Rough figures, taken from calculations and perturbed at random

Q: What does approximate HSE06 give for the tungsten–silicon complex (W<sub>Hf</sub>–Si<sub>Hf</sub>) in monoclinic ordered Hf<sub>0.5</sub>Zr<sub>0.5</sub>O<sub>2</sub> in Pc (alloy with ordered site occupancy)?
A: The pairing energy (Si<sub>Hf</sub><sup>×</sup> + W<sub>Hf</sub><sup>×</sup> → (Si<sub>Hf</sub>-W<sub>Hf</sub>)<sup>×</sup>, energy cost of separating the pair) is -0.18 eV.

Q: What does approximate HSE06 give for the silicon–fluorine complex (Si<sub>Hf</sub>–F<sub>O</sub>) in tetragonal HfSiO<sub>4</sub> in I4<sub>1</sub>/amd?
A: The pairing energy (F<sub>O</sub><sup>•</sup> + Si<sub>Hf</sub><sup>×</sup> → (F<sub>O</sub>-Si<sub>Hf</sub>)<sup>•</sup>, energy cost of separating the pair) is 1.16 eV.

Q: What does approximate HSE06 give for the zinc–tin complex (Zn<sub>In</sub>–Sn<sub>In</sub>) in bixbyite In<sub>2</sub>O<sub>3</sub>?
A: The pairing energy (Fermi energy at the conduction band edge, energy cost of separating the pair) is 0.85 eV.

Q: What does approximate HSE06 give for N on O's site next to a vacancy of O in monoclinic ZrO2 in P21/c?
A: The pairing energy (Fermi energy at mid-gap, energy cost of separating the pair) is 1.02 eV.

Task: estimate the approximate HSE06 result for the sulfur–manganese complex (S<sub>N</sub>–Mn<sub>Ga</sub>) in wurtzite GaN in P6<sub>3</sub>mc.
Answer: pairing energy (Mn<sub>Ga</sub><sup>×</sup> + S<sub>N</sub><sup>•</sup> → (Mn<sub>Ga</sub>-S<sub>N</sub>)<sup>•</sup>, energy cost of separating the pair) 0.22 eV

Task: estimate the approximate HSE06 result for the vacancy–silicon complex (V<sub>Ga</sub>–Si<sub>As</sub>) in cubic GaAs (remark: Si_As–v_Ga(0) can rearrange into a lower defect; Si_As–v_Ga can rearrange into a lower defect; v_Ga can rearrange into a lower defect).
Answer: pairing energy (neutral pair from neutral constituents, energy cost of separating the pair) 0.98 eV

Task: estimate the approximate HSE06 result for P on Si's site next to a vacancy of Ge in zinc-blende SiGe in F-43m (an ordered alloy) (remark: P_Si–v_Ge(-2) can rearrange into a lower defect; P_Si(+1) can rearrange into a lower defect; v_Ge(-3) can rearrange into a lower defect).
Answer: pairing energy (Fermi energy at the conduction band edge, energy cost of separating the pair) 1.66 eV

Q: What does approximate HSE06 give for the vacancy–boron complex (V<sub>Si</sub>–B<sub>Si</sub>) in 3C-SiC (remark: B_Si–v_Si(0) can rearrange into a lower defect; B_Si–v_Si can rearrange into a lower defect; v_Si can rearrange into a lower defect)?
A: The pairing energy (B<sub>Si</sub><sup>×</sup> + V<sub>Si</sub><sup>×</sup> → (B<sub>Si</sub>-V<sub>Si</sub>)<sup>×</sup>, energy cost of separating the pair) is 0.85 eV.

Task: estimate the approximate HSE06 result for the vacancy–scandium complex (V<sub>Al</sub>–Sc<sub>Al</sub>) in wurtzite AlN in P6<sub>3</sub>mc (remark: Sc_Al–v_Al can rearrange into a lower defect; v_Al can rearrange into a lower defect).
Answer: pairing energy (Sc<sub>Al</sub><sup>×</sup> + V<sub>Al</sub>′′ → (Sc<sub>Al</sub>-V<sub>Al</sub>)′′, energy cost of separating the pair) 0.69 eV

Task: estimate the approximate HSE06 result for the sulfur–lutetium complex (S<sub>O</sub>–Lu<sub>Hf</sub>) in monoclinic HfO<sub>2</sub> in P2<sub>1</sub>/c (remark: a level of Lu_Hf–S_O may be missing).
Answer: pairing energy (Fermi energy at the conduction band edge, energy cost of separating the pair) -0.17 eV

Q: What does approximate HSE06 give for the hydrogen–silicon complex (H<sub>i</sub>–Si<sub>Ga</sub>) in monoclinic Ga<sub>2</sub>O<sub>3</sub>?
A: The pairing energy (Fermi energy at the conduction band edge, energy cost of separating the pair) is -0.17 eV.

Task: estimate the approximate HSE06 result for the lithium–lithium complex (Li<sub>Be</sub>–Li<sub>Be</sub>) in wurtzite BeO in P6<sub>3</sub>mc.
Answer: pairing energy (Li<sub>Be</sub><sup>×</sup> + Li<sub>Be</sub><sup>•</sup> → (Li<sub>Be</sub>-Li<sub>Be</sub>)<sup>•</sup>, energy cost of separating the pair) -0.08 eV

Q: What does approximate HSE06 give for the tin–nitrogen complex (Sn<sub>Zn</sub>–N<sub>O</sub>) in wurtzite ZnO (remark: the host may rearrange around N_O(+3))?
A: The pairing energy (Fermi energy at the valence band edge, energy cost of separating the pair) is -0.88 eV.

Task: estimate the approximate HSE06 result for F on O's site next to F on O's site in alpha-Al2O3 in R-3c.
Answer: pairing energy (F<sub>O</sub>′ + F<sub>O</sub><sup>•</sup> → (F<sub>O</sub>-F<sub>O</sub>)<sup>×</sup>, energy cost of separating the pair) 1.22 eV

Task: estimate the approximate HSE06 result for the nitrogen–fluorine complex (N<sub>O</sub>–F<sub>O</sub>) in α-quartz GeO<sub>2</sub> (remark: F_O–N_O(0) has rearranged away from the named sites).
Answer: pairing energy (neutral pair from neutral constituents, energy cost of separating the pair) 3.97 eV

Q: What does approximate HSE06 give for the lithium–carbon complex (Li<sub>i</sub>–C<sub>O</sub>) in α-quartz SiO<sub>2</sub> in P3<sub>2</sub>21?
A: The pairing energy (neutral pair from neutral constituents, energy cost of separating the pair) is 4.22 eV.

Task: estimate the approximate HSE06 result for the carbon–boron complex (C<sub>Ge</sub>–B<sub>Ge</sub>) in alpha-Ge.
Answer: pairing energy (Fermi energy at mid-gap, energy cost of separating the pair) 0.15 eV

Q: What does approximate HSE06 give for the niobium–fluorine complex (Nb<sub>Mo</sub>–F<sub>S</sub>) in 2H-MoS<sub>2</sub>?
A: The pairing energy (F<sub>S</sub><sup>•</sup> + Nb<sub>Mo</sub>′ → (F<sub>S</sub>-Nb<sub>Mo</sub>)<sup>×</sup>, energy cost of separating the pair) is 0.73 eV.

Q: What does approximate HSE06 give for the antimony–platinum complex (Sb<sub>Si</sub>–Pt<sub>Si</sub>) in diamond cubic Si in Fd-3m?
A: The pairing energy (Fermi energy at mid-gap, energy cost of separating the pair) is 0.31 eV.

Q: What does approximate HSE06 give for the hydrogen–vacancy complex (H<sub>i</sub>–V<sub>Mg</sub>) in periclase (MgO)?
A: The pairing energy (V<sub>Mg</sub>′′ + H<sub>i</sub><sup>•</sup> → (V<sub>Mg</sub>-H<sub>i</sub>)′, energy cost of separating the pair) is 2.48 eV.

Q: What does approximate HSE06 give for Al on Zn's site next to Mg on Zn's site in InGaZnO4 in P2/m (an ordered alloy)?
A: The pairing energy (Fermi energy at the valence band edge, energy cost of separating the pair) is 0.22 eV.

Q: What does approximate HSE06 give for Al on Y's site next to Ge on Y's site in cubic Y2O3 in Ia-3?
A: The pairing energy (Al<sub>Y</sub><sup>•</sup> + Ge<sub>Y</sub><sup>•</sup> → (Al<sub>Y</sub>-Ge<sub>Y</sub>)<sup>••</sup>, energy cost of separating the pair) is 0.74 eV.

Task: estimate the approximate HSE06 result for the vacancy–vacancy complex (V<sub>Si</sub>–V<sub>N</sub>) in sinoite (Si<sub>2</sub>N<sub>2</sub>O) (remark: v_N–v_Si can rearrange into a lower defect; v_N can rearrange into a lower defect; v_Si can rearrange into a lower defect).
Answer: pairing energy (V<sub>N</sub><sup>•</sup> + V<sub>Si</sub><sup>×</sup> → (V<sub>N</sub>-V<sub>Si</sub>)<sup>•</sup>, energy cost of separating the pair) 2.27 eV

Task: estimate the approximate HSE06 result for the vacancy–aluminum complex (V<sub>O</sub>–Al<sub>La</sub>) in hexagonal La<sub>2</sub>O<sub>3</sub> in P-3m1.
Answer: pairing energy (Al<sub>La</sub><sup>×</sup> + V<sub>O</sub><sup>••</sup> → (Al<sub>La</sub>-V<sub>O</sub>)<sup>••</sup>, energy cost of separating the pair) 0.16 eV